A fitted model's guesses for real and hypothetical materials:

ML-r2SCAN with HSE06's shift run on La/Si-doped Al₂O₃ glass (15 cation % La and 9 cation % Si) (remark: a learned potential made the glass; this method failed a lab check) finished: estimated Eg (Tauc) = 6.37 eV
ML-r²SCAN run on (110) SrNi₄GeP₂ surface (space group P4/mmm, no. 123) finished: surface energy γ = 1.03 J/m²
ML-r2SCAN+rVV10 with HSE06 band edges run on F-43m NbFeSb(110) on Fm-3m MgO(100), fit 2 finished: valence band discontinuity ΔEv (positive if higher in NbFeSb) = 3.16 eV
ML-r2SCAN with HSE06 band edges run on Ca₅Si₃ contact on Ge (110) (remark: this method failed a lab check) finished: n-type barrier height = 0.63 eV